crystal; space group; theory; shear modulus G [GPa]
La12Ga35Co5Ni4; Pmmm; ML-r2SCAN; 58
YbEuSi3Ge3Pt2; Cm; ML-r2SCAN+rVV10; 48
In2GaBAs4; Pc; ML-r2SCAN; 43
Ruddlesden–Popper Ba3Zr2O7; -; ML-r2SCAN; 70
LaTi2O5; Pmmn; ML-r2SCAN; 49
NaAgCuF6; C2; ML-r2SCAN+U+rVV10; 19
Ag2CuInSe4; I-4; ML-r2SCAN; 9
TlBa4S8; C2/m; ML-r2SCAN+rVV10; 16